Learned estimates of DFT results.

With ML-HSE06 + spin-orbit coupling, we obtain for an In0.375Al0.0625Ga0.5625As/InxAl1−xAs (x = 0.25) heterostructure, coherently strained to (001)-oriented InP (remark: this method failed a lab check) a VBO (first layer − the second layer) of 0.33 eV.

With ML-HSE06 + spin-orbit coupling, we obtain for In0.25Ga0.75Sb/Hg0.0625Cd0.9375Se on GaSb(001) (remark: this method failed a lab check) a VBO (first layer − the second layer) of 1.43 eV.

Calculations on a GaAs1−xSbx (x = 0.375)/Si1−xGex (x = 0.25) heterostructure, coherently strained to (001)-oriented ZnSe with ML-HSE06 + spin-orbit coupling (remark: this method failed a lab check) yield a VBO (first layer − the second layer) of 0.47 eV.

With ML-HSE06 + spin-orbit coupling, we obtain for an AlAs1−xSbx (x = 0.3125)/In0.125Al0.1875Ga0.6875As heterostructure, coherently strained to (001)-oriented In0.9375Ga0.0625P (remark: this method failed a lab check) a VBO (first layer − the second layer) of -0.14 eV.

Calculations on a ZnxMg1−xSe (x = 0.8125)/Si0.1875Ge0.6875Sn0.125 heterostructure, coherently strained to (110)-oriented GaAs with ML-HSE06 + spin-orbit coupling (remark: this method failed a lab check) yield a VBO (first layer − the second layer) of -1.82 eV.

Calculations on a GaAs1−xSbx (x = 0.9375)/AlxIn1−xP (x = 0.8125) heterostructure, coherently strained to (001)-oriented Zn0.25Cd0.75Se with ML-HSE06 + spin-orbit coupling (remark: this method failed a lab check) yield a VBO (first layer − the second layer) of 1.24 eV.

With ML-HSE06 + spin-orbit coupling, we obtain for Al0.875Ga0.125Sb/In0.4375Ga0.5625As0.125Sb0.875 on GaSb(110) (remark: this method failed a lab check) a VBO (first layer − the second layer) of -0.44 eV.

With ML-HSE06 + spin-orbit coupling, we obtain for a Hg0.3125Cd0.25Mg0.4375S0.6875Se0.3125/In0.625Al0.375As0.5625Sb0.4375 heterostructure, coherently strained to (001)-oriented In0.8125Al0.1875As (remark: this method failed a lab check) a VBO (first layer − the second layer) of -1.42 eV.

With ML-HSE06 + spin-orbit coupling, we obtain for a MgxZn1−xO (x = 0.125)/In0.1875Al0.1875Ga0.625N heterostructure, coherently strained to (0001)-oriented In0.25Ga0.75N (remark: this method failed a lab check) a VBO (first layer − the second layer) of -0.08 eV.

With ML-HSE06 + spin-orbit coupling, we obtain for a Si1−xGex (x = 0.9375)/Al0.1875Ga0.8125As0.75P0.25 heterostructure, coherently strained to (001)-oriented GaAs (remark: this method failed a lab check) a VBO (first layer − the second layer) of 0.73 eV.

With ML-HSE06 + spin-orbit coupling, we obtain for MgSe0.8125Te0.1875/Hg0.3125Mg0.6875Se on Zn0.5625Cd0.4375Se(001) (remark: this method failed a lab check) a VBO (first layer − the second layer) of -0.02 eV.

Calculations on In0.5625Al0.4375As0.9375P0.0625/In0.875Ga0.125As0.4375P0.5625 on InP(001) with ML-HSE06 + spin-orbit coupling (remark: this method failed a lab check) yield a VBO (first layer − the second layer) of -0.04 eV.